# Approximate values from a learned model for materials that may not exist (not simulated directly)

Formula & Space group & System & Functional & Remark & Result \\
\hline
C6H6MnBr2Se4 & C2/c & - & ML-r2SCAN+rVV10 shifted to the HSE06 gap & - & maximum theoretical PV efficiency for a 0.5-micrometer-thick absorber (direct absorption only) 16.1 % \\
Cs2KReCl2O12 & R-3m & - & ML-r²SCAN & - & formation energy per atom including spin-orbit coupling -1.11 eV atom⁻¹ \\
ZrPd2Co & Cmcm & - & ML-r²SCAN & - & density of states at the Fermi level with spin-orbit coupling 0.391 per eV per atom \\
Ba4AuIn2 & I4/mmm & - & ML-r²SCAN & - & imaginary part of the interband dielectric function at 5 eV 4.13 \\
MgTe & P63mc & Te on Mg's site, in the growth that favours it most & ML-r2SCAN+rVV10 with HSE06 band edges & further charges may be stable & formation energy (charge 0, Fermi level at VBM) 1.72 eV \\
BeAu2F8 & P2_1/c & - & ML-r²SCAN & - & vibrational contribution to the free energy at 298 K 20 meV per atom \\
Y2RhIrB2N2 & P-4m2 & - & ML-r²SCAN & - & 450 nm reflectance 35.1 % \\
Ho2OsAs2 & C2/m & - & ML-r²SCAN & - & visible light transmittance of a 10 nm film 32.4 % \\